Machine-learning estimates, not calculations

the Co₂FeAl(110)/FeAs₂(001) interface was studied in estimated r2SCAN+rVV10 (remark: this method failed a lab check: work of separation), where its work of separation equals 3.06 J/m². Cmcm Hf3AlN(021) on Cmcm CsCuO(100) was studied in estimated r2SCAN+rVV10 (remark: this method failed a lab check: work of separation), where its work of separation equals 1.6 J/m². Ga(010) on Ti-terminated Ti₃SiC₂(0001) (312 MAX structure) was studied in estimated r2SCAN+rVV10 (remark: this method has passed no lab check, and failed one on pairs that react), where its work of separation equals 3.68 J/m². Within estimated r2SCAN+rVV10, the Ti₂N(110)/NaYS₂(101̄4) interface (remark: this method failed a lab check: work of separation) is found to have a work of separation of 1.35 J/m². Zr(0001) on ScN(001) (rock salt structure) was studied in estimated r2SCAN+rVV10 (remark: this method failed its lab check), where its work of separation equals 2.27 J/m². Within estimated r2SCAN+rVV10, the Ir(110)/YH₂(111) interface is found to have a work of separation of 3.6 J/m². Within estimated r2SCAN+rVV10, the Fe(100)/Pd₄S(100) interface is found to have a work of separation of 3.3 J/m². P-43m Cu3NbSe4(110) on Fm-3m NaCl(110) was studied in estimated r2SCAN+rVV10, where its work of separation equals 0.6 J/m². P-1 CaGe2O5(010) on P42/mnm GeO2(110) was studied in estimated r2SCAN+rVV10, where its work of separation equals 1.14 J/m². the Ti(0001)/Cs₂GeF₆(111) interface was studied in estimated r2SCAN+rVV10 (remark: this method failed a lab check: work of separation), where its work of separation equals 0.66 J/m². Within estimated r2SCAN+rVV10, Fm-3m Au(110) on R-3c Fe2O3(0001) (remark: this method failed a lab check: work of separation) is found to have a work of separation of 1.26 J/m². Within estimated r2SCAN+rVV10, Pm-3m PrMg(110) on I4/mmm HfH2(112) is found to have a work of separation of 2.02 J/m². Within estimated r2SCAN+rVV10, Pnma CaSnO3(001) on P63/m Sr3GaN3(10-11) is found to have a work of separation of 1.18 J/m². the TiIr₃(110)/RuO₂(100) interface was studied in estimated r2SCAN+rVV10, where its work of separation equals 3.42 J/m². Fd-3m YNi2(111) on P-3m1 SrMg2Bi2(0001) was studied in estimated r2SCAN+rVV10 (remark: this method failed a lab check: work of separation), where its work of separation equals 2.07 J/m². the FeB(001)/Ta₂C(101̄0) interface was studied in estimated r2SCAN+rVV10, where its work of separation equals 4.65 J/m². the Sn(110)/NdGa₂(101̄1) interface was studied in estimated r2SCAN+rVV10, where its work of separation equals 1.65 J/m². Within estimated r2SCAN+rVV10, the Nb₃Pt(110)/ZnP₂(001) interface (remark: this method failed a lab check: work of separation) is found to have a work of separation of 2.36 J/m². Pm-3m ZrRh3(110) on Fm-3m Au(100) was studied in estimated r2SCAN+rVV10, where its work of separation equals 3.58 J/m². Within estimated r2SCAN+rVV10, the Pr(0001)/AlInN₂(010) [wurtzite (10-10)] interface (remark: this method failed a lab check: work of separation) is found to have a work of separation of 2.78 J/m². Within estimated r2SCAN+rVV10, Rh(111) on Si-terminated Mo₃Si(110) (A15 structure) (remark: this method has passed no lab check, and failed one on pairs that react) is found to have a work of separation of 4.66 J/m². Within estimated r2SCAN+rVV10, P-6m2 WC(11-20) on Fm-3m Cu(111) is found to have a work of separation of 3.54 J/m². the PrN(100)/B₆P(011̄2) interface was studied in estimated r2SCAN+rVV10, where its work of separation equals 1.73 J/m². Within estimated r2SCAN+rVV10, the Sb(0001)/Ru₇B₃(0001) interface is found to have a work of separation of 2.78 J/m². the ScB₂(112̄0)/Tm₂O₂S(011̄1) interface was studied in estimated r2SCAN+rVV10 (remark: this method failed a lab check: work of separation), where its work of separation equals 1.96 J/m². the Ga₂Se₃(010)/RbPrSe₂(101̄4) interface was studied in estimated r2SCAN+rVV10, where its work of separation equals 0.56 J/m². Within estimated r2SCAN+rVV10, the YZn(111)/TaNi₃(100) interface is found to have a work of separation of 3.38 J/m². Within estimated r2SCAN+rVV10, the CoSn₂(100)/Y₄C₅(010) interface is found to have a work of separation of 2.19 J/m². the Ni₃Sn₄(001)/FeAl₃Si₂(001) interface was studied in estimated r2SCAN+rVV10, where its work of separation equals 2.28 J/m². Ir(001) on Li₂O(111) (antifluorite structure) was studied in estimated r2SCAN+rVV10 (remark: this method failed a lab check: a work of adhesion's change between two substrates), where its work of separation equals 1.06 J/m². Within estimated r2SCAN+rVV10, Im-3m Ra(110) on Pnma TiSi(001) is found to have a work of separation of 1.36 J/m². the trigonal GeO₂(101̄1)/FeSe₂(010) interface was studied in estimated r2SCAN+rVV10, where its work of separation equals 0.74 J/m².